Surrogate-model predictions

Within ML-predicted HSE06, interstitial Li next to interstitial Na in wurtzite ZnO (P63mc) is found to have a binding energy (positive if they attract) (Fermi level at mid-gap) of -0.35 eV. A S–Sn defect pair (S<sub>O</sub>–Sn<sub>In</sub>) in bixbyite In<sub>2</sub>O<sub>3</sub> was studied in estimated HSE06, where its binding energy (positive if they attract) (S_O(+6) + Sn_In(+1) → S_O–Sn_In(+7)) equals -1.85 eV.